Estimated by a model fitted to DFT

| crystal | space group | system | method | remark | result |
|---|---|---|---|---|---|
| diamond cubic Si | Fd-3m | F on Si's site next to interstitial N | ML-DFT-HSE06 | shallow levels aren't counted | transition level above valence band (+2/+1) 0.25 eV |
| α-Al2O3 | - | Ge atom occupying an Al lattice site paired with a S atom occupying an O lattice site | ML-estimated DFT-HSE06 | - | binding energy (positive if they attract) (between neutral defects) 0.73 eV |
| InGaZnO4 | P2/m | Al on Ga's site next to As on Zn's site, an ordered alloy | ML-estimated DFT-HSE06 | shallow levels aren't counted | transition level above valence band (+3/+2) 1.68 eV |
| α-quartz GeO2 | - | Zr atom occupying a Ge lattice site paired with Cr in an interstitial position | ML-estimated DFT-HSE06 | shallow levels aren't counted | transition level above valence band (+2/+1) 3.03 eV |